Estimates for ideal, clean interfaces

{"compound": "P-3m1 Ta2C(0001) on P63mc AlN(0001)B", "method": "ML-estimated r2SCAN+rVV10", "remark": "this method failed a lab check: work of separation", "separation work [J m-2]": 4.35}
{"compound": "fcc Rh (111)/tetragonal Ti5Si4 (001) interface", "method": "ML-estimated r2SCAN+rVV10", "separation work [J m-2]": 4.91}
{"compound": "Fm-3m La(100) on Pm-3m TaIr3(100)", "method": "ML-estimated r2SCAN+rVV10", "separation work [J m-2]": 4.26}
{"compound": "B2 HoRh (111)/rhombohedral GeSb2Te4 (0001) interface", "method": "ML-estimated r2SCAN+rVV10", "remark": "this method failed a lab check: work of separation", "separation work [J m-2]": 1.99}